Machine-learned estimates follow: all values approximate what the named method would give, and none is a calculation or measurement. Some random noise has been added.

Estimated DFT-r2SCAN | the interface between Sn(100) and litharge-type SnO(001) containing 0.57 ML of sulfur (remark: not checked against measurements) | work of separation (relaxed, with the impurity staying on whichever surface gives the lower energy) | 0.3 J m-2
With estimated r²SCAN+rVV10, the film-substrate work of separation (including relaxation, with the impurity remaining on the surface where it is more stable) for Sc(0001) on B-ended aluminium diboride-type HfB<sub>2</sub>(0001) with 6.7 atoms/nm² of hydrogen where the two meet (remark: this method has passed no lab check, and failed one on pairs that react) is 7.0 J m-2.
Property: interfacial work of separation; system: Ag(111) bonded to MnP-type NiGe(111) with carbon at a coverage of 0.55 ML in between (remark: this method has passed no lab check, and failed one on pairs that react); estimated r²SCAN+rVV10 value: 1.3 J m-2.
We report the estimated r²SCAN+rVV10 work of adhesion (energy per area to part the interface into relaxed surfaces, leaving the impurity where the energy is lower) for the Au(001)/HfO<sub>2</sub>(-111) (baddeleyite type) stack with a sheet density of 6.9e14 chromium atoms per cm² between the layers (remark: this method failed a lab check: a work of adhesion's change between two substrates) as about 1.43 J m-2.
The estimated DFT-r2SCAN relaxed separation energy per unit area for the TiN(001)/MnP-type NiGe(111) boundary decorated with a sheet density of 1.2e15 boron atoms per cm² (remark: not checked against measurements) is 0.9 J m-2.
With the estimated r²SCAN+rVV10 functional, the relaxed work of separation (cost per unit area of detaching the film, with the impurity on the more favourable face) for Sn(100) in contact with Co-ended FeSi-type CoSi(111) across an interface containing boron at 0.50 monolayer coverage (remark: this method has passed no lab check, and failed one on pairs that react) works out to 1.8 J m-2.
Note that the estimated r²SCAN+rVV10 relaxed work of adhesion for an interface holding a sheet density of 4.6e14 manganese atoms per cm² between In(101) and TaN(110) (rock salt type) (remark: this method has passed no lab check, and failed one on pairs that react) is 2.82 J m-2.
What does estimated r²SCAN+rVV10 give for the work of separation after relaxation of the Ir(001)/zabuyelite-type Li<sub>2</sub>CO<sub>3</sub>(001) stack with 9.7 atoms/nm² of carbon between the layers (remark: this method failed a lab check: a work of adhesion's change between two substrates)? about 0.5 J m-2.
For rock salt-type NaF(001) covered first with carbon impurities at 8.0e14 cm⁻² and then with V(110) (remark: not checked against measurements), the estimated DFT-r2SCAN interfacial work of separation (both surfaces relaxed, impurity retained by the one that binds it more strongly) is 0.6 J m-2.
In the estimated r²SCAN+rVV10 description of the interface between Ag(111) and Ti-ended Mn5Si3-type Ti<sub>5</sub>Si<sub>3</sub>(0001) containing 1.0e15 chlorine atoms per square centimetre (remark: this method has passed no lab check, and failed one on pairs that react), the work of separation is 0.4 J m-2.
If estimated DFT-r2SCAN is used for the CuAu(101)/Zr-ended aluminium diboride-type ZrB<sub>2</sub>(0001) boundary decorated with 11.5 atoms/nm² of nitrogen (remark: not checked against measurements), the resulting relaxed work of separation is 1.2 J m-2.
Estimated DFT-r2SCAN relaxed work of separation (impurity left on the energetically preferred surface) for an overlayer of Al<sub>3</sub>Sc(111) on TaN(001) (rock salt type) with hydrogen at a dose of 3.5e14 cm^-2 at the buried interface (remark: not checked against measurements): 1.3 J m-2.
Here the relaxed adhesion energy (work per area to split the interface, minimized over which surface keeps the impurity) for the TiAl(101)/ZrO<sub>2</sub>(210) (polar orthorhombic hafnia type) boundary decorated with 3/4 ML of hydrogen (remark: not checked against measurements) is given by estimated DFT-r2SCAN as 0.88 J m-2.
